Approximate values from a learned model for possibly hypothetical materials (not first-principles results).

ML-r2SCAN+rVV10 with HSE06 band edges run on Ga2O5 (I4/m), interstitial H (remark: further charges may be stable) finished: (+1/0) donor level above the valence band = 2.15 eV
ML-DFT-r2SCAN run on Os3Ti on amorphous HfO2 with 7 O/nm² between them (remark: a learned potential made the glass) finished: unrelaxed interfacial separation energy per unit area = 3.23 J m⁻²
ML-DFT-r2SCAN run on Ge2SbW (Im-3) finished: predicted E_g = 0.00 eV
ML-DFT-HSE06 run on Al4BiSb3 (No. 38) finished: predicted E_g = 1.13 eV